Estimates for ideal, clean interfaces

According to estimated r2SCAN+rVV10, Pm-3m TmAu(111) on P42/mnm TaO2(100) has a work of separation of 1.93 J/m².

At the estimated r2SCAN+rVV10 level, R3m Sb2TeSe2(0001) on P3121 BaZnO2(0001) shows a work of separation of 0.26 J/m².

At the estimated r2SCAN+rVV10 level, P4/mmm MnPt(101)/I4/mmm Mn$_{2}$Au(110) shows a work of separation of 3.25 J/m².

At the estimated r2SCAN+rVV10 level, anti-rutile-structured Ti$_{2}$N(101) with a Cd(0001) overlayer (remark: this method has passed no lab check, and failed one on pairs that react) shows a work of separation of 2.1 J/m².

At the estimated r2SCAN+rVV10 level, P21/m HfTe3(001) on Pbam Bi2Al4O9(010) (remark: this method failed a lab check: work of separation) shows a work of separation of 0.21 J/m².

At the estimated r2SCAN+rVV10 level, Pm-3m TbHg(111)/Pnnm InS(010) (remark: this method failed a lab check: work of separation) shows a work of separation of 2.99 J/m².

According to estimated r2SCAN+rVV10, Pmmn RuB$_{2}$(100)/Imm2 SrSi$_{6}$N$_{8}$(010) (remark: this method failed a lab check: work of separation) has a work of separation of 2.92 J/m².

According to estimated r2SCAN+rVV10, Ca(111) on Ta-ended TaN(0001) (tungsten carbide structure) (remark: this method has passed no lab check, and failed one on pairs that react) has a work of separation of 2.64 J/m².

According to estimated r2SCAN+rVV10, P6$_{3}$/mmc SrAgP(10-10)/Fm-3m LaN(100) has a work of separation of 0.88 J/m².

At the estimated r2SCAN+rVV10 level, P6$_{3}$/mmc InGaO$_{3}$(0001)/P6$_{3}$/mmc WSe$_{2}$(0001) shows a work of separation of 0.23 J/m².

At the estimated r2SCAN+rVV10 level, Fm-3m MgO(100)/Pmmm KAuO$_{2}$(010) shows a work of separation of 0.21 J/m².

At the estimated r2SCAN+rVV10 level, P-6m2 MoP(0001)/P4/nmm PbClF(001) (remark: this method failed a lab check: work of separation) shows a work of separation of 1.31 J/m².

At the estimated r2SCAN+rVV10 level, rutile-structured MgF$_{2}$(100) with a Re(0001) overlayer (remark: this method failed a lab check: a work of adhesion's change between two substrates) shows a work of separation of 0.46 J/m².

At the estimated r2SCAN+rVV10 level, P63/mmc Co(10-11) on Im-3m V(100) shows a work of separation of 4.47 J/m².

At the estimated r2SCAN+rVV10 level, P6$_{3}$/mmc NbSe$_{2}$(0001)/P6$_{3}$/m Si$_{3}$N$_{4}$(10-10) (remark: this method failed a lab check: work of separation) shows a work of separation of 0.78 J/m².

According to estimated r2SCAN+rVV10, I-42m Zr$_{3}$GeO$_{8}$(001)/I-42m NiSi$_{3}$P$_{4}$(100) has a work of separation of 1.4 J/m².